Learned estimates of DFT results (not first-principles results)

In(SeH)Se in No. 12 was studied in ML-r2SCAN+rVV10 shifted to the HSE06 gap, where its RI (long-wavelength limit) equals 2.54. Within ML-r²SCAN, BaMg2GaP in No. 129 is found to have a Pugh's ductility index (B/G) of 1.48. Within ML-r²SCAN, Zr5Ag2H8 in No. 139 is found to have an electrical resistivity times electron mean free path (ρ·λ) for transport along the best axis of 19.1 ×10⁻¹⁶ Ω m². Within ML-r2SCAN+rVV10, Fr2Cs2MnRhN4 in No. 4 is found to have a c-axis hole effective mass of 8.6 mₑ.